Predictions of a model fitted to DFT for possibly hypothetical materials (not simulated directly)

Calculations on Y2GaSi3 [Fmmm, no. 69] with ML-r2SCAN meta-GGA yield a lowest unscreened intraband plasma energy over electric-field directions of 4.3 eV. With ML-r2SCAN meta-GGA, we obtain for Mg8Zn2Ga [C2/m, no. 12] a lowest unscreened intraband plasma energy over electric-field directions of 5.7 eV. Calculations on Ca2Au5Ga2 [P4/mmm, no. 123] with ML-r2SCAN meta-GGA yield a lowest unscreened intraband plasma energy over electric-field directions of 5.4 eV. Calculations on CaGdInSn [Amm2, no. 38] with ML-r2SCAN meta-GGA yield a lowest unscreened intraband plasma energy over electric-field directions of 1.8 eV.